Machine-learning estimates, not calculations

At the ML-r2SCAN+rVV10 level, the Pm3̄m ErMg(110)/Fd3̄m LuRh₂(110) interface shows a work of separation (WoS) of 3.7 J m⁻².
According to ML-r2SCAN+rVV10, Fd-3m LaPt2(100) on Fm-3m Cu(110) has a work of separation (WoS) of 2.7 J m⁻².
At the ML-r2SCAN+rVV10 level, the I4₁/amd WB(001)/Pm3̄m LaZn(111) interface shows a work of separation (WoS) of 2.8 J m⁻².
According to ML-r2SCAN+rVV10, the C2/c SnNb₂O₆(100)/P3₁21 AlPO₄(101̄0) interface has a work of separation (WoS) of 0.3 J m⁻².
At the ML-r2SCAN+rVV10 level, the Fm3̄m TbTe(100)/Fm3̄m ZrC(100) interface shows a work of separation (WoS) of 1 J m⁻².
According to ML-r2SCAN+rVV10, the Pnma IrSi(101)/R3̄m Y₂C(101̄4) interface has a work of separation (WoS) of 2.8 J m⁻².
According to ML-r2SCAN+rVV10, the P6₃22 Ni₃N(101̄1)/Cmcm NiB(010) interface has a work of separation (WoS) of 4.1 J m⁻².
According to ML-r2SCAN+rVV10, Pnma FeB(001) on Pm-3m TiRe(100) has a work of separation (WoS) of 4.6 J m⁻².
At the ML-r2SCAN+rVV10 level, the Pm3̄m LaMg(100)/R3̄m NaN₃(011̄2) interface (remark: this method failed a lab check: work of separation) shows a work of separation (WoS) of 0.6 J m⁻².
At the ML-r2SCAN+rVV10 level, the Im3̄m Cs(110)/Fm3̄m ZrB₁₂(100) interface shows a work of separation (WoS) of 1.3 J m⁻².
At the ML-r2SCAN+rVV10 level, V(110) on HfC(001) (rock salt structure) (remark: this method has passed no lab check, and failed one on pairs that react) shows an interfacial cleavage energy of 3.8 J m⁻².
According to ML-r2SCAN+rVV10, the Pm3̄m LaZn(100)/R3̄m CuAlO₂(011̄2) interface (remark: this method failed a lab check: work of separation) has a work of separation (WoS) of 1.3 J m⁻².
According to ML-r2SCAN+rVV10, the I4/mmm OsAl₂(001)/Fm3̄m KBr(110) interface has a work of separation (WoS) of 0.4 J m⁻².
According to ML-r2SCAN+rVV10, the F4̄3m NiMnSb(110)/Cc Cu₂GeS₃(010) interface (remark: this method failed a lab check: work of separation) has a work of separation (WoS) of 1.4 J m⁻².
At the ML-r2SCAN+rVV10 level, the P6₃/mmc Co(101̄1)/Fd3̄m LuIr₂(111) interface shows a work of separation (WoS) of 4.1 J m⁻².
At the ML-r2SCAN+rVV10 level, the Pm3̄m Ti₃AlC(100)/Fm3̄m ScN(100) interface (remark: this method failed a lab check: work of separation) shows a work of separation (WoS) of 2.2 J m⁻².